Estimated by a model fitted to DFT

film of Pb(001) on CeO2(111) (fluorite type) by ML-r2SCAN+rVV10 (remark: this method failed a lab check: a work of adhesion's change between two substrates) → work of separation 0.68 J/m²
Tl(0001) on N-ended Ti3AlN(001) (antiperovskite structure) by ML-r2SCAN+rVV10 (remark: this method has passed no lab check, and failed one on pairs that react) → work of separation 1.23 J/m²
film of RuAl(110) on SiC(110) (zinc blende structure) by ML-r2SCAN+rVV10 (remark: this method failed its lab check) → work of separation 3.71 J/m²
GaS(0001) on KHoS2(10-11) by ML-r2SCAN+rVV10 → work of separation 0.18 J/m²
HfW2(110) on Ti2N(110) by ML-r2SCAN+rVV10 → work of separation 4.54 J/m²
P4/mmm TiAlN2(110) [rock salt (100)] on Fm-3m TiC(100) by ML-r2SCAN+rVV10 → work of separation 4.34 J/m²
Im-3m W(111) on I4/mmm Pt2Si(100) by ML-r2SCAN+rVV10 → work of separation 4.3 J/m²
Nb2Se3(10-1) on Ca4Bi2O(001) by ML-r2SCAN+rVV10 (remark: this method failed a lab check: work of separation) → work of separation 0.61 J/m²
TaB2(0001) on NiSb2(101) by ML-r2SCAN+rVV10 → work of separation 3.07 J/m²
P-3m1 Ag2F(01-11) on Fm-3m Pb(111) by ML-r2SCAN+rVV10 → work of separation 1.13 J/m²
Cr(100) on PbZrO3(001) by ML-r2SCAN+rVV10 (remark: this method failed a lab check: work of separation) → work of separation 2.03 J/m²
Ti3AlC(100) on Pt2Ge3(100) by ML-r2SCAN+rVV10 → work of separation 3.66 J/m²
TaB2(10-12) on Ta2C(0001) by ML-r2SCAN+rVV10 → work of separation 4.91 J/m²
ThP(100) on TiW(100) [bcc (100)] by ML-r2SCAN+rVV10 → work of separation 2.48 J/m²
Im-3m Mo(100) on R-3m NaLuS2(10-14) by ML-r2SCAN+rVV10 (remark: this method failed a lab check: work of separation) → work of separation 1.53 J/m²
LaZn(110) on Ba2ZnBi2(011) by ML-r2SCAN+rVV10 (remark: this method failed a lab check: work of separation) → work of separation 1.22 J/m²
LiB3O5(100) on Ga7Te10(01-12) by ML-r2SCAN+rVV10 → work of separation 0.6 J/m²
Pt2Si3(0001) on Pb(110) by ML-r2SCAN+rVV10 → work of separation 1.58 J/m²
TaB2(0001) on B6O(0001) by ML-r2SCAN+rVV10 (remark: this method failed a lab check: work of separation) → work of separation 4.55 J/m²
Zr5Te6(11-20) on Nb5Se4(100) by ML-r2SCAN+rVV10 → work of separation 0.8 J/m²
CoPt(001) on ThIr5(0001) by ML-r2SCAN+rVV10 → work of separation 5.37 J/m²
Pm-3m NiAl(110) on P63/mmc AgCoO2(10-10) by ML-r2SCAN+rVV10 (remark: this method failed a lab check: work of separation) → work of separation 2.2 J/m²
I4/m Ti4O5(001) on Pm-3m ZrRu(100) by ML-r2SCAN+rVV10 → work of separation 3.51 J/m²
Zr3Te(100) on ScF3(100) by ML-r2SCAN+rVV10 (remark: this method failed a lab check: work of separation) → work of separation 1.02 J/m²